Machine-learning estimates for possibly hypothetical materials

(001)-oriented monoclinic Sr2CeSn2N2 surface (space group P21/m) / ML-r2SCAN meta-GGA / WF 3.55 eV
(213)-oriented tetragonal Mn2IrCu surface (space group I4/mmm) / ML-r2SCAN meta-GGA / WF 4.31 eV
(0001)-oriented rhombohedral Mn4GeSe8 surface (space group R-3m) / ML-r2SCAN+rVV10 / WF 4.87 eV
Nb4WMo3 (space group P4/mmm), (104) surface / ML-r2SCAN meta-GGA / WF 4.53 eV